# Output of a DFT surrogate for materials that may not exist (not first-principles results)

[an ML model of a dielectric-dependent hybrid + SOC] silver niobate/KTa0.25Nb0.75O3 heterojunction grown on Sr0.5Ca0.5ZrO3(001) (remark: this method failed a lab check): valence band offset of AgNbO3 with respect to KTa0.25Nb0.75O3 = 0.6 eV